A fitted model's guesses for known or invented materials:

With ML-r²SCAN+rVV10, we obtain for a-Hf–La–Zr–Al–O (16.4 at.% Hf, 10 at.% La, 5.3 at.% Zr, 3.9 at.% Al and 64.3 at.% O) (remark: a learned potential made the glass) a dens. of 7.3 g/cm³.
With ML-r²SCAN+rVV10, we obtain for a-Si–Y–O–N (24 at.% Si, 16 at.% Y, 36 at.% O and 24 at.% N) (remark: a learned potential made the glass) a dens. of 3.9 g/cm³.
Calculations on a-Si–Ba–Y–O–N (30.7 at.% Si, 9.4 at.% Ba, 2.6 at.% Y, 23 at.% O and 34.4 at.% N) with ML-r²SCAN+rVV10 (remark: a learned potential made the glass) yield a dens. of 3.8 g/cm³.
With ML-r²SCAN+rVV10, we obtain for a-InGeSe (atomic ratio In:Ge:Se = 7:50:43) (remark: a learned potential made the glass) a dens. of 5.0 g/cm³.
With ML-r²SCAN+rVV10, we obtain for amorphous P13Te81S6 (remark: a learned potential made the glass) a dens. of 5.3 g/cm³.
Calculations on a-Al–La–Ti–O (36.1 at.% Al, 2 at.% La, 1.6 at.% Ti and 60.3 at.% O) with ML-r²SCAN+rVV10 (remark: a learned potential made the glass) yield a dens. of 3.4 g/cm³.
With ML-r²SCAN+rVV10, we obtain for a-Ti–Zr–O–N (33.9 at.% Ti, 4.2 at.% Zr, 33.4 at.% O and 28.5 at.% N) (remark: a learned potential made the glass) a dens. of 4.4 g/cm³.
With ML-r2SCAN, we obtain for FeCoMoB metallic glass (atomic ratio Fe:Co:Mo:B = 66:7:7:20) (remark: a learned potential made the glass) a dens. of 7.7 g/cm³.
Calculations on GaCoB metallic glass (atomic ratio Ga:Co:B = 80:7:13) with ML-r2SCAN (remark: a learned potential made the glass) yield a dens. of 6.1 g/cm³.
With ML-r²SCAN+rVV10, we obtain for a-Si–La–O (26.1 at.% Si, 8.7 at.% La and 65.2 at.% O) (remark: a learned potential made the glass) a dens. of 3.4 g/cm³.
With ML-r²SCAN+rVV10, we obtain for a-Hf–Sr–Si–O (17.5 at.% Hf, 16.7 at.% Sr, 4.7 at.% Si and 61.1 at.% O) (remark: a learned potential made the glass) a dens. of 6.3 g/cm³.
With ML-r²SCAN+rVV10, we obtain for a-GePTeS (atomic ratio Ge:P:Te:S = 5:14:36:45) (remark: a learned potential made the glass) a dens. of 3.8 g/cm³.
With ML-r²SCAN+rVV10, we obtain for a-Te19.7Zr13.7O66.7 (remark: a learned potential made the glass) a dens. of 5.3 g/cm³.
With ML-r²SCAN+rVV10, we obtain for amorphous Zr40Ti40Al20 oxide (remark: a learned potential made the glass) a dens. of 4.5 g/cm³.
With ML-r2SCAN, we obtain for PbTa metallic glass (atomic ratio Pb:Ta = 78:22) (remark: a learned potential made the glass) a dens. of 9.8 g/cm³.
With ML-r²SCAN+rVV10, we obtain for a-Hf–Zr–Ge–Al–O (14.2 at.% Hf, 10.2 at.% Zr, 6.1 at.% Ge, 3.4 at.% Al and 66.1 at.% O) (remark: a learned potential made the glass) a dens. of 6.8 g/cm³.
With ML-r²SCAN+rVV10, we obtain for a-Si–Ta–Ba–Ti–O (12.7 at.% Si, 10.6 at.% Ta, 8.2 at.% Ba, 2.7 at.% Ti and 65.7 at.% O) (remark: a learned potential made the glass) a dens. of 5.1 g/cm³.
Calculations on amorphous Y83N17 with ML-r2SCAN (remark: a learned potential made the glass) yield a dens. of 4.6 g/cm³.
Calculations on MoHfCo metallic glass (atomic ratio Mo:Hf:Co = 45:28:27) with ML-r2SCAN (remark: a learned potential made the glass) yield a dens. of 11.4 g/cm³.
Calculations on FeCoB metallic glass (atomic ratio Fe:Co:B = 72:5:23) with ML-r2SCAN (remark: a learned potential made the glass) yield a dens. of 7.4 g/cm³.
Calculations on a-Mg–B–O–N (37.5 at.% Mg, 13.9 at.% B, 29.2 at.% O and 19.4 at.% N) with ML-r²SCAN+rVV10 (remark: a learned potential made the glass) yield a dens. of 2.7 g/cm³.
Calculations on a-Zr–Ba–O (25.7 at.% Zr, 11.5 at.% Ba and 62.8 at.% O) with ML-r²SCAN+rVV10 (remark: a learned potential made the glass) yield a dens. of 5.3 g/cm³.
Calculations on a-Ti23.7Hf9.7O66.7 with ML-r²SCAN+rVV10 (remark: a learned potential made the glass) yield a dens. of 5.7 g/cm³.
Calculations on a-FeSiB (atomic ratio Fe:Si:B = 57:14:29) with ML-r2SCAN (remark: a learned potential made the glass) yield a dens. of 6.6 g/cm³.